Estimated by a model fitted to DFT

C2/m TaSb2(20-1) on P-3m1 Nd2O3(01-11) / ML-r2SCAN+rVV10 (remark: this method failed a lab check: work of separation) / work of separation 1.05 J/m²
Ir(001) on top of Ta2Si(112) / ML-r2SCAN+rVV10 (remark: this method has passed no lab check, and failed one on pairs that react) / work of separation 5.62 J/m²
Ir(001) on top of MoO2(010) / ML-r2SCAN+rVV10 (remark: this method has passed no lab check, and failed one on pairs that react) / work of separation 2.39 J/m²
Pm-3m ScPt(111) on top of P-42_1m BaS3(100) / ML-r2SCAN+rVV10 (remark: this method failed a lab check: work of separation) / work of separation 2.84 J/m²
P6_3/mmc MnSb(10-10) on top of I4/mmm In(101) / ML-r2SCAN+rVV10 / work of separation 1.09 J/m²
P-62m TaN(11-20) on Fm-3m Co2MnGe(100) / ML-r2SCAN+rVV10 / work of separation 3.16 J/m²
P6/mmm HfB2(0001) on top of R-3m Sb2Te3(0001) / ML-r2SCAN+rVV10 (remark: this method failed a lab check: work of separation) / work of separation 2.12 J/m²
P6_3/mmc Hf2S(0001) on top of P6_3/mmc NiSb(10-10) / ML-r2SCAN+rVV10 / work of separation 2.95 J/m²
Pm-3m SrTl(110) on top of Fd-3m SrPd2(110) / ML-r2SCAN+rVV10 / work of separation 1.97 J/m²
P6_3/mmc MnAs(10-10) on top of Im-3m V(100) / ML-r2SCAN+rVV10 / work of separation 3.19 J/m²
Pm-3n Mo3Ge(100) on P43212 ZnP2(001) / ML-r2SCAN+rVV10 (remark: this method failed a lab check: work of separation) / work of separation 2.71 J/m²
P6/mmm MgB2(10-10) on top of Pmc2_1 AlGaN2(100) [wurtzite (11-20)] / ML-r2SCAN+rVV10 (remark: this method failed a lab check: work of separation) / work of separation 2.68 J/m²
Pm-3m FeNi3(100) on top of P-3m1 CaMg2N2(0001) / ML-r2SCAN+rVV10 (remark: this method failed a lab check: work of separation) / work of separation 1.35 J/m²
Cmcm YGe(111) on P42/mmc PtS(101) / ML-r2SCAN+rVV10 (remark: this method failed a lab check: work of separation) / work of separation 2.07 J/m²
I4/mmm ZrH2(101) on Cmc21 Gd3GaO6(110) / ML-r2SCAN+rVV10 (remark: this method failed a lab check: work of separation) / work of separation 1.16 J/m²
Pmmn Cu3Ge(100) on top of P6_3/mcm Nb5N6(10-12) / ML-r2SCAN+rVV10 / work of separation 1.86 J/m²